the Ba₂ZrO₄(001) (I4/mmm)/RbSmO₂(101̄4) (R3̄m) heterojunction, fit 2 was studied in ML-r2SCAN+rVV10 with HSE06 band edges (remark: 4f levels left out), where its conduction band offset E_c(Ba₂ZrO₄) − E_c(RbSmO₂) equals -0.3 eV.
Cs₂Tl₂Pb in C2/c, #15 was studied in ML-r2SCAN, where its volume per atom equals 45 Å³/atom.
Mn2Nb3FeH6F12 in Pna21 was studied in ML-r2SCAN+U, where its elastic tensor component C66 equals 21 GPa.
BiB3Se6 in P21/m was studied in ML-r2SCAN+rVV10, where its ΔE to next CB equals 0.1 eV.
Within ML-r2SCAN+U+rVV10, Al₂TiCl₈ in P2₁/c, #14 is found to have a hole density-of-states effective mass of 18 m_e.
KV₄O₁₀ in Pm, #6 was studied in ML-r2SCAN+U, where its ratio of bulk to shear moduli (K/G) equals 1.9.
the junction between In₀.₄₃₇₅Ga₀.₅₆₂₅P₀.₃₁₂₅Sb₀.₆₈₇₅ and gallium antimonide, strained to InP (001) was studied in ML-HSE06 + spin-orbit coupling, where its predicted bandgap of GaSb equals 0.7 eV.
Within ML-r2SCAN, ScMn₃H in Immm, #71 is found to have a net magnetization of 0.00 μB/atom.
ScAl₅Fe₆B in I4/m, #87 was studied in ML-r2SCAN, where its mean imaginary dielectric constant ε₂ due to interband transitions at wavelengths of 800 to 2500 nm equals 35.
Within ML-r2SCAN+rVV10, Cu₃VS₄ in P4̄3m, #215 is found to have a volume per atom of 19 Å³/atom.
Within ML-HSE06, HfZr₂S₆ in C2/m, #12 is found to have an optical polarizability of 33 Å³ per formula unit.
YZr2Co9 in R-3m was studied in ML-r2SCAN, where its minimum unscreened plasma frequency equals 2.5 eV.